Compound & Symmetry & Method & Remark & Result \\
\hline
Mo₂PtTaTe₈Ti₄ & P2₁2₁2₁, #19 & ML-r²SCAN & - & formation energy -0.59 eV/atom \\
ScRh₃/GaAs (001) Schottky contact & - & ML-r2SCAN with HSE06 band edges & this method failed a lab check & electron barrier 0.48 eV \\